Surrogate-model predictions for possibly hypothetical materials (not calculations):

compound  symmetry  system  theory  CBM effective mass [m_e]
hexagonal Sr4Zr3O10  P6_3/m, No. 176  -  ML-r²SCAN  0.9
monoclinic RbFeInCl6  C2, No. 5  -  ML-r2SCAN+U+rVV10  10
C14H16N4O3  P-1  -  ML-r2SCAN+rVV10  8
monoclinic ScMoN3  C2/m, No. 12  -  ML-r²SCAN  1.0
Y11FeF36  P1  -  ML-r²SCAN  48
rhombohedral SrCu2SiSe4  R3, No. 146  -  ML-r²SCAN  0.26
triclinic Bi2AgAlS5  P1, No. 1  -  ML-r²SCAN  0.5
monoclinic RbZrS2F  P2_1/m, No. 11  -  ML-r2SCAN+rVV10  0.9
monoclinic Mg3Al6Si2SnSb12  C2/m, No. 12  -  ML-r2SCAN+rVV10  0.3
In3NiCl7  P4/mbm  -  ML-r2SCAN+U+rVV10  4
trigonal RbNaSnF6  P312, No. 149  -  ML-r²SCAN  0.7
Sr2Ti3SiO10  P21  carriers: electrons  ML-HSE06 with spin-orbit coupling where it matters, over all directions  1.2
monoclinic RbSc3GeSe7  P2_1, No. 4  -  ML-r2SCAN+rVV10  1.1
monoclinic K3Rb4Cd3AuCl12  P2/m, No. 10  -  ML-r2SCAN+rVV10  0.8
KYbW2O8  Immm  -  ML-r²SCAN  41
Rb2Te4O9  I-42d  -  ML-r²SCAN  1.5
triclinic LaGa4PSeO7  P1, No. 1  -  ML-r²SCAN  0.8
rhombohedral CaScTiInO6  R3, No. 146  -  ML-r2SCAN+U  3
monoclinic CoFe3(PO4)4  Pm, No. 6  -  ML-r2SCAN+U  17
orthorhombic SrY2TaAsIr2O10  Pmc2_1, No. 26  -  ML-r²SCAN  1.1
orthorhombic SrYFe2O8  F222, No. 22  -  ML-r2SCAN+U  4
monoclinic C8H12ClSO6  C2/m, No. 12  -  ML-r2SCAN+rVV10  6
triclinic C7H9ClN4O2  P-1, No. 2  -  ML-r2SCAN+rVV10  6
monoclinic CoSbBO5  C2/c, No. 15  -  ML-r²SCAN  0.5